Crystal & Space group & System & Functional & Result \\
\hline
Ti$_5$Pd$_4$P$_4$ & I4/m & - & ML-DFT-r2SCAN & predicted band gap with spin-orbit coupling 0.00 eV \\
RbAsIF$_3$ & P$\bar{1}$ & - & ML-r2SCAN shifted to the HSE06 gap & refractive index at long wavelengths 1.77 \\
MnAsS$_4$(001) slab & C2/m & - & ML-DFT-r2SCAN & tensile surface stress averaged over directions 0.21 N/m \\
NbLi$_8$ & I4/mmm & - & ML-DFT-r2SCAN & highest plasma frequency 3.57 eV \\
CaMnPtAg & Amm2 & - & ML-DFT-r2SCAN & least unscreened plasma energy over polarisations 3.33 eV \\
Mo$_2$Ti$_3$Sb(AsO$_4$)$_6$ & P1 & - & ML-r2SCAN+U & elastic constant (C13) 29 GPa \\
YIr2Si2 & I4/mmm & neutral Y vacancy, Y-rich & ML-DFT-r2SCAN & change of net moment 0.00 μB \\
Sr$_2$PtGa$_7$ & P$\bar{4}$m2 & - & ML-DFT-r2SCAN & permittivity at 633 nm (ε2) 25.8 \\